- junction between In0.6875Ga0.3125As0.0625P0.75Sb0.1875 and Zn0.3125Hg0.6875S (substrate: GaSb(110)): ML-HSE06 + SOC predicted first layer's gap 0.40 eV
- junction between Zn0.125Mg0.875S0.875Te0.125 and GaP0.375As0.625 (substrate: InP(001)): ML-HSE06 + SOC predicted first layer's gap 3.1 eV